# Estimates from a network trained on simulations for materials that may not exist (not first-principles results)

| formula | symmetry | case | functional | remark | result |
|---|---|---|---|---|---|
| MgSe | Pbam | - | ML-r²SCAN+rVV10 | - | shear modulus 13.6 GPa |
| P21/c Pt5Se4(001) on Pnma CaH2(011), fit 2 | - | - | ML-r²SCAN+rVV10 | this method failed a lab check | work of separation 1.22 J/m² |
| tetragonal AgAlBa$_2$S$_4$ | I$\bar{4}$2m, tetragonal | - | ML-DFT-r2SCAN | - | electronic permittivity 5.15 |
| hexagonal As$_4$BrO$_6$Tl | P6/mmm, hexagonal | - | ML-DFT-HSE06 | - | predicted band gap 4.22 eV |
| Ba2Pb11O24 | P1 | - | ML-DFT-HSE06 | - | electronic permittivity 5.08 |
| orthorhombic Na$_2$O$_{12}$Te$_3$Th | Pnma, orthorhombic | - | ML-DFT-r2SCAN | - | hole mass 3.9 m_e |
| monoclinic AlMg$_3$Te$_6$ | Pm, monoclinic | - | ML-r²SCAN+rVV10 | without LO-TO splitting | highest zone-center phonon frequency 330 cm-1 |
| Co2Pd8Pt | C2/m | - | ML-DFT-r2SCAN | - | mean linear thermal expansion at 300 K 12.3 ppm/K |
| junction between β-In$_{0.25}$Ga$_{1.75}$O$_3$ and β-AlIn$_{0.25}$Ga$_{0.75}$O$_3$, pseudomorphic on β-Ga$_2$O$_3$($\bar{2}$01) | - | - | an ML model of a dielectric-dependent hybrid + spin-orbit coupling | this method failed a lab check | hole barrier from the first layer into the second 0.20 eV |
| YSc2 | Cmmm | - | ML-DFT-r2SCAN | - | phonon-limited resistivity at 300 K 85 μΩ cm |
| tetragonal Ba$_2$Se$_4$Ti | I4/mmm, tetragonal | - | ML-DFT-HSE06 | - | predicted band gap 0.10 eV |
| trigonal Bi$_{18}$IrO$_{36}$Y$_5$(20$\bar{2}$1) | P$\bar{3}$, trigonal | - | ML-DFT-r2SCAN | - | surface energy 0.51 J/m2 |
| WMn2Pd9 | P4/mmm | - | ML-DFT-r2SCAN | - | formation energy -0.25 eV/atom |
| triclinic As$_2$Fe$_4$O$_{24}$S$_4$Sr | P1, triclinic | - | ML-r²SCAN+rVV10 | - | bulk modulus 58 GPa |
| monoclinic La$_2$NpO$_6$ | C2/m, monoclinic | - | ML-DD-r²SCANH with spin-orbit coupling | - | predicted band gap 3.06 eV |
| Ta2TiNb4C5 | P-1 | neutral C vacancy, C-rich | ML-DFT-r2SCAN | - | formation energy 1.87 eV |
| amorphous Cu57Co28La15 | - | - | ML-DFT-r2SCAN | a learned potential made the glass | formation energy 0.05 eV/atom |
| monoclinic IrTe$_{12}$V$_5$(100) | Cm, monoclinic | - | ML-r²SCAN+rVV10 | - | surface energy 0.21 J/m2 |
| SnTe | Pnma | N on Te's site | ML-DFT-HSE06 | further charges may be stable | transition level above valence band (0/-1) 0.00 eV |
| monoclinic CuScSe$_2$(11$\bar{1}$) | C2/m, monoclinic | from the bulk band edges | ML-DFT-HSE06 | - | ionization energy 5.40 eV |
| Pt(001) on HfC(110) (rock salt structure) | - | - | ML-r²SCAN+rVV10 | this method failed a lab check | work of separation 5.10 J/m² |
| a-Sc$_2$O$_3$-PbO-Bi$_2$O$_3$ (32.2 mol% Sc$_2$O$_3$ and 7.7 mol% Bi$_2$O$_3$, balance PbO) | - | - | ML-r²SCAN+rVV10 | a learned potential made the glass | formation energy -2.46 eV/atom |
| hexagonal As$_2$Ba$_2$CuLi | P$\bar{6}$m2, hexagonal | - | ML-r²SCAN+rVV10 | - | shear modulus 33.4 GPa |
| orthorhombic Pd$_4$Te | Cmce, orthorhombic | palladium–tellurium anti-site defect pair, charge: 0 | ML-DFT-r2SCAN | - | energy to exchange two nearby atoms 1.81 eV |